Machine-learning estimates for real and hypothetical materials:

With ML-r2SCAN+rVV10, we obtain for Ge8H20Cl3AsPd (Immm, no. 71) a me* of 1.17 m_0.
Calculations on a pair of Co_Ge and Ge_Co antisite defects in MnCoRuGe (F-43m, no. 216) (charge: 0) with ML-r²SCAN yield an energy required to interchange two atoms on nearby lattice sites of 1.21 eV.
With ML-r2SCAN+rVV10 with HSE06 band edges, we obtain for the ZrSi2 (010) [Cmcm]/K2Te (111) [Fm-3m] contact (remark: this method failed a lab check) an n-SBH of 0.51 eV.
With ML-PBEsol + spin-orbit coupling, we obtain for Fe2P3Se (Pmm2) a bulk resistivity at room temperature of 44.9 uOhm cm.
With ML-HSE, we obtain for KGdTe2 (P21/m) a predicted Eg of 2.02 eV.
With ML-r²SCAN, we obtain for ZnGaBi (F-43m, no. 216) a shear modulus of 13.7 GPa.
Calculations on AgMg2AlS4 (Pmn2_1, no. 31) with ML-r²SCAN yield an isotope-pure κph at T = 300 K, averaged over directions (BTE, r2SCAN) of 2.86 W/(m K).
With ML-r²SCAN, we obtain for the (101) surface of MnPtGe (Ima2) a surface formation energy of 1.11 J/m2.
With ML-r2SCAN, quasi-harmonic to first order, we obtain for calcite-type CrBO3 an average linear CTE at 300 K (r2SCAN) of 4.8 ppm/K.
Calculations on crystalline Ta3NbC4 in contact with a-ZrO2 with ML-r²SCAN (remark: a learned potential made the glass) yield a work of adhesion Wad for rigid separation of 2.01 J/m2.
Calculations on the (101) surface of Li2IrGa8 (P4/mmm, no. 123) with ML-r²SCAN yield a WF of 3.86 eV.
With ML-r²SCAN, we obtain for Co7Cu2Ni7Pt21 (R-3m, no. 166) an ωp of 5.02 eV.
Calculations on Y3TlN2 (P6_3/mmc, no. 194) with ML-r2SCAN, quasi-harmonic to first order yield an average linear CTE at 300 K (r2SCAN) of 9.5 ppm/K.
With ML-r2SCAN with hybrid band edges, we obtain for a-Ho0.9Zn0.1O1.45 on top of GaN (remark: a learned potential made the glass; this method failed a lab check; 4f levels left out) a conduction band offset (Ho0.9Zn0.1O1.45 relative to GaN) of 1.10 eV.
With ML-HSE06 + spin-orbit coupling, we obtain for the junction between In0.125Al0.3125Ga0.5625N and Al0.125Ga0.875N, pseudomorphic on Al0.5Ga0.5N(10−10) (remark: this method failed a lab check) a conduction band offset (Al0.125Ga0.875N relative to In0.125Al0.3125Ga0.5625N) of 0.18 eV.
With ML-r2SCAN+rVV10, we obtain for TiH glass (atomic ratio Ti:H = 24:76, density 1.626 g/cm³) (remark: a learned potential made the glass) an energy of formation from the elements of -0.47 eV atom⁻¹.
With ML-r²SCAN, we obtain for MoAl5/3C-SiC (001) an interface energy of 2.18 J/m2.
With ML-r2SCAN with HSE06 band edges, we obtain for VIr/CdS (10-10) (remark: this method failed a lab check) an n-SBH of 0.17 eV.
Calculations on Fr4HgGa12Sb6P4 (R-3, no. 148) with ML-r²SCAN yield a shear modulus of 30.9 GPa.
Calculations on GeTi4N3 (P6_3/mmc, no. 194) with ML-r²SCAN yield an ωp of 4.09 eV.
With ML-r²SCAN, we obtain for La4Al2Zn2Te9S (P2_12_12_1, no. 19) an ε(0) of 19.0.
With ML-r2SCAN+U, we obtain for Zn3CoAl8O16 (P-4m2, no. 115) a shear modulus of 108 GPa.
Calculations on the point defect V_In⁰ in La3Sc15In9Co6Os8 (P4mm, no. 99) (In-rich conditions) with ML-r²SCAN yield an E_f of 2.04 eV.
Calculations on Bi2Te3 (0001) [R-3m] on La2O2S (0001) [P-3m1] with ML-r2SCAN+rVV10 with HSE06 band edges yield a valence band offset (Bi2Te3 relative to La2O2S) of 0.30 eV.
With ML-HSE, we obtain for the point defect Se_As in Ba2SrAs4 (Fdd2, no. 43) (remark: further charges may be stable) an ε(0/-1) − Ev of 0.78 eV.
With ML-LDA, we obtain for the (221) surface of TiRh2Cu (P4_2/mmc, no. 131) a WF of 4.80 eV.
With ML-r²SCAN, we obtain for Mg2ZnWN4 (I-42m) an ε_elec from r2SCAN of 5.38.
With ML-r2SCAN with HSE06 band edges, we obtain for the point defect Nb_Zr in Ag2Zr(SeO3)2F2 (Cmce, no. 64) (remark: further charges may be stable) an ε(0/-1) − Ev of 2.71 eV.
With ML-r²SCAN, we obtain for Mg4In3Ga6Sn5Ru2 (P-6m2, no. 187) a bulk modulus B0 of 66 GPa.
With ML-r2SCAN+rVV10, we obtain for Cs2KTaPo4 (I-42m, no. 121) a predicted Eg of 1.35 eV.
With ML-HSE, we obtain for Mg16GaAl12 (I-4m2, no. 119) a predicted Eg of 0.00 eV.
With ML-HSE06 + spin-orbit coupling, we obtain for CdSe0.8125Te0.1875/In0.375Al0.25Ga0.375As0.25Sb0.75 on CdSe(110) (remark: this method failed a lab check) a conduction band offset (In0.375Al0.25Ga0.375As0.25Sb0.75 relative to CdSe0.8125Te0.1875) of 0.47 eV.